Estimates for ideal, clean interfaces

ML-predicted r2SCAN+rVV10 gives hexagonal CdSe (10$\bar{1}$0) deposited on cubic SrS (100) an ideal work of separation of 0.46 J/m^2.